Machine-learning estimates, not calculations

| crystal | system | functional | binding energy of the complex (In_Hf′ + C_i^{•} → (In_Hf-C_i)^{×}, > 0 is attractive) [eV] |
|---|---|---|---|
| m-hafnium dioxide | In–C complex (In_Hf–C_i) | estimated DFT-HSE06 | 0.6 |